Machine-learning estimates, not calculations

{"compound": "HfZrO4", "space_group": "Pc", "system": "complex of Ti at a Hf site and an extra, interstitial Cr atom, an ordered alloy", "method": "estimated HSE06", "remark": "shallow levels aren't counted", "+3/+2 level relative to the VBM [eV]": 2.05}
{"compound": "monoclinic HfO2", "system": "O on Hf's site next to interstitial O", "method": "ML-predicted HSE06", "charge-conserving binding energy for O_Hf(+1) + O_i(+1) → O_Hf–O_i(+2) [eV]": 1.14}
{"compound": "hexagonal La2O3", "system": "Se_O-La_i complex", "method": "ML-predicted HSE06", "remark": "shallow levels aren't counted", "ε(-1/-2) − E_V [eV]": 5.24}
{"compound": "Si", "system": "diffusing Cl interstitials in the -1 charge state, diamond-cubic", "method": "ML-predicted r2SCAN", "diffusion barrier [eV]": 1.17}